Neural-network predictions for known or invented materials (not simulated directly).

When Nb₂₃Pt₆Zn₄ (C2/m, monoclinic) is calculated with ML-DFT (r2SCAN), the single-crystal elastic constant C44 is 72.2 GPa.
When GeRb₃Se₃ (C2/c, monoclinic) is calculated with ML-r2SCAN+rVV10, the single-crystal elastic constant C44 is 10.9 GPa.
We ran ML-DFT (r2SCAN) on HgZnSe2 (I-42d) and found that its high-frequency edge of the phonon DOS is 226 1/cm.
When Ir₅MgRu₆ (Immm, orthorhombic) is calculated with ML-DFT (r2SCAN), the −ε′/ε″ (633 nm) is 0.51.
When S3H7BrN8 (P-1) is calculated with ML-r2SCAN+SOC, the spin-splitting parameter α of the conduction band is 0.0000 eV Å.
When F₅KSn (Immm, orthorhombic) is calculated with ML-DFT (r2SCAN), the single-crystal elastic constant C66 is 10.2 GPa.
When AgCdS₅Sc₃Te (Cc, monoclinic) is calculated with ML-r2SCAN+rVV10 and r2SCAN, the hole Fröhlich coupling constant is 1.17.
We ran ML-DFT (r2SCAN) on Ag₂Ge₅In₂S₁₈Te₂ (Cc, monoclinic) (at 300 K) and found that its median velocity of the phonons responsible for heat conduction is 1.55 km/s.
We ran ML-DFT (r2SCAN) on AgBaNaO₄Si (P4̄2₁m, tetragonal) and found that its high-frequency edge of the phonon DOS is 969 1/cm.
We ran ML-DD-RSH-CAM on the As_S defect in NOS₂Y₃ (C2/m, monoclinic) (remark: further charges may be stable) and found that its transition level ε(0/−1) measured down from the CBM is 2.12 eV.
When C₇H₇IO (C2/m, monoclinic) is calculated with ML-DFT (r2SCAN), the α_e is 18.5 Å³ per formula unit.
When Ca3Y2Cu2PtO10 (P3m1) is calculated with ML-DFT (r2SCAN), the Debye temperature (Θ_D) is 410 K.